formula & theory & remark & result \\
\hline
a-Si-Sb-Se (15 at.% Sb and 15 at.% Se, balance Si) & ML-HSE & a learned potential made the glass & estimated Eg (without band tails) 1.76 eV \\
amorphous Ge27Si7S66 & ML-HSE & a learned potential made the glass & estimated Eg (without band tails) 3.05 eV \\
amorphous silicon titanium yttrium oxide (Si0.61Ti0.27Y0.12O1.94) & ML-HSE & a learned potential made the glass & estimated Eg including tail states 4.66 eV \\
a-TaMgON (26.2 at.% Ta, 9.7 at.% Mg, 41.6 at.% O and 22.4 at.% N) & ML-r²SCAN & a learned potential made the glass & estimated Eg including tail states 2.60 eV \\
amorphous silicon yttrium scandium aluminum oxide (Si0.71Y0.16Sc0.07Al0.06O1.855) & ML-HSE & a learned potential made the glass & estimated Eg including tail states 5.87 eV \\
amorphous silicon lanthanum tantalum oxide (Si0.8La0.15Ta0.05O1.95) & ML-HSE & a learned potential made the glass & estimated Eg including tail states 5.71 eV \\
a-SiTaON (19.1 at.% Si, 14.4 at.% Ta, 51.2 at.% O and 15.3 at.% N) & ML-HSE & a learned potential made the glass & estimated Eg including tail states 3.49 eV \\
a-SiAlON (24 at.% Si, 13.5 at.% Al, 50.6 at.% O and 11.9 at.% N) & ML-r²SCAN & a learned potential made the glass & estimated Eg including tail states 3.87 eV \\